Machine-learning estimates, not calculations

Calculations on tetragonal FePt (001) on a hexagonal Pr (0001) substrate with estimated r2SCAN+rVV10 yield a work per unit area to separate the interface into two free surfaces of 4 J/m^2.